Learned estimates of DFT results for real and hypothetical materials (not calculations).

Crystal, Space group, Theory, Compression modulus [GPa]
orthorhombic Al2TaS6, Cmmm, ML-r2SCAN, 37.3
BeGa2Al4SiN8, Pm, ML-r2SCAN+rVV10, 214
LuFe3AgGePt2, R3m, ML-r2SCAN, 140
tetragonal LiGeInO4, P4122, ML-r2SCAN+U, 136